ML-r²SCAN, against HSE06's band edges predicts that a substitutional Ca impurity at the In site (Ca_In) in InAlP2 (indium aluminum phosphide) (No. 115) has a deepest defect level measured from the nearest band edge of 0.339 eV.
ML-r²SCAN, against HSE06's band edges predicts that the H interstitial (H_i) in Be4PoTe3 (No. 121) has a deepest defect level measured from the nearest band edge of 0.64 eV.
ML-r²SCAN, against HSE06's band edges predicts that the Br interstitial (Br_i) in intermetallic K3Ag3Bi2 (No. 166) has a deepest defect level measured from the nearest band edge of 0.49 eV.
ML-r²SCAN, against HSE06's band edges gives a substitutional Sr impurity at the Al site (Sr_Al) in Al8As7Sb (No. 216) a deepest defect level measured from the nearest band edge of 0.56 eV.
ML-r²SCAN, against HSE06's band edges predicts that a substitutional W impurity at the Ta site (W_Ta) in Ta2O5 (tantalum oxide) (No. 55) has a deepest defect level measured from the nearest band edge of 1.12 eV.
ML-r²SCAN+rVV10, against HSE06's band edges predicts that the P interstitial (P_i) in TbBi3S6 (terbium bismuth sulfide) (No. 11) (remark: 4f levels left out) has a deepest defect level measured from the nearest band edge of 0.84 eV.
ML-r²SCAN+rVV10, against HSE06's band edges gives the H interstitial (H_i) in Al2BIn14P17 (No. 216) a deepest defect level measured from the nearest band edge of 0.413 eV.
ML-r²SCAN, against HSE06's band edges gives a substitutional P impurity at the S site (P_S) in STeZn2 (No. 122) a deepest defect level measured from the nearest band edge of 0.423 eV.
ML-r²SCAN+rVV10, against HSE06's band edges gives K on Mg's site in Mg4TeSe3 (I-42m) a deepest defect level measured from the nearest band edge of 1.33 eV.
ML-r²SCAN+rVV10, against HSE06's band edges predicts that Mn on Si's site in SiS2 (P21/c) has a deepest defect level measured from the nearest band edge of 1.65 eV.
ML-r²SCAN+rVV10, against HSE06's band edges predicts that a substitutional Li impurity at the Ga site (Li_Ga) in RbGaSe2 (rubidium gallium selenide) (No. 15) has a deepest defect level measured from the nearest band edge of 1.39 eV.
ML-r²SCAN+rVV10, against HSE06's band edges predicts that interstitial Te in InP (P63mc) has a deepest defect level measured from the nearest band edge of 0.433 eV.
ML-r²SCAN, against HSE06's band edges predicts that the Cu interstitial (Cu_i) in ZnBeTe2 (zinc beryllium telluride) (No. 115) has a deepest defect level measured from the nearest band edge of 0.57 eV.
ML-r²SCAN+rVV10, against HSE06's band edges gives a substitutional P impurity at the S site (P_S) in ISSr (No. 12) a deepest defect level measured from the nearest band edge of 1.65 eV.
ML-r²SCAN, against HSE06's band edges predicts that the Co interstitial (Co_i) in InSc7N8 (indium scandium nitride) (No. 8) has a deepest defect level measured from the nearest band edge of 0.72 eV.
ML-r²SCAN, against HSE06's band edges gives P on Ge's site in BaGe4O9 (P321) a deepest defect level measured from the nearest band edge of 0.76 eV.
ML-r²SCAN+rVV10, against HSE06's band edges gives interstitial H in Sr8Sb5At (I-4) a deepest defect level measured from the nearest band edge of 0.53 eV.
ML-r²SCAN, against HSE06's band edges gives a substitutional Ni impurity at the In site (Ni_In) in InAl3N4 (indium aluminum nitride) (No. 8) a deepest defect level measured from the nearest band edge of 1.30 eV.
ML-r²SCAN+rVV10, against HSE06's band edges gives the H interstitial (H_i) in Se3Sn4Te (No. 198) a deepest defect level measured from the nearest band edge of 0.445 eV.
ML-r²SCAN, against HSE06's band edges predicts that the H interstitial (H_i) in PdSi64 (palladium silicide) (No. 215) has a deepest defect level measured from the nearest band edge of 0.249 eV.
ML-r²SCAN, against HSE06's band edges predicts that the Li interstitial (Li_i) in Al5C3N (No. 194) has a deepest defect level measured from the nearest band edge of 0.203 eV.
ML-r²SCAN, against HSE06's band edges gives a substitutional Ba impurity at the Y site (Ba_Y) in O5SiY2 (No. 15) a deepest defect level measured from the nearest band edge of 1.55 eV.
ML-r²SCAN, against HSE06's band edges gives the B interstitial (B_i) in AgAl4LaO10Sn (No. 194) a deepest defect level measured from the nearest band edge of 1.57 eV.
ML-r²SCAN+rVV10, against HSE06's band edges predicts that a substitutional Rb impurity at the Sr site (Rb_Sr) in ClF3S4Sr6 (No. 4) has a deepest defect level measured from the nearest band edge of 0.96 eV.